* CaFeZrO6 (P312): ML-r2SCAN+U Young's modulus 110 GPa
* ThLi3 (Cmcm): ML-r²SCAN Young's modulus 34.8 GPa
* LaIrGe2 (Cmcm): ML-r²SCAN Young's modulus 116 GPa
* CoNi6Ti (P4/mmm): ML-r²SCAN Young's modulus 259 GPa
* SbS2 (P3m1): ML-r2SCAN+D4 Young's modulus 40.4 GPa
* Sr2SiSe4 (Pnma): ML-r²SCAN Young's modulus 31.8 GPa
* Ca2SrSnTeSe3 (R3m): ML-r²SCAN Young's modulus 68 GPa
* Al4Ag2C (C2/m): ML-r²SCAN Young's modulus 141 GPa
* LiZn2BS4 (I-4): ML-r²SCAN Young's modulus 99 GPa
* LiGaSi2O6 (P21/c): ML-r²SCAN Young's modulus 185 GPa
* BaIrGa4 (Pmma): ML-r²SCAN Young's modulus 84 GPa
* Se6TlGa5 (P-62m): ML-r²SCAN Young's modulus 42.6 GPa